{"formula": "K(110) on top of MgCN₂(01-12)", "xc": "ML-r2SCAN+rVV10", "remark": "this method failed a lab check", "work of separation [J/m²]": 0.23}
{"formula": "TbHg(100)/CuBr(110) stack", "xc": "ML-r2SCAN+rVV10 with HSE06 band edges", "remark": "this method failed a lab check; 4f levels left out", "electron barrier [eV]": 0.64}
{"formula": "amorphous Zr65B35 oxynitride with 43% N", "xc": "ML-r2SCAN", "remark": "a learned potential made the glass", "static dielectric constant": 21.0}
{"formula": "Hg3CdTe4", "sg": "P-43m", "case": "(221) surface", "xc": "ML-RPBE", "adsorption energy of H by RPBE [eV]": 0.97}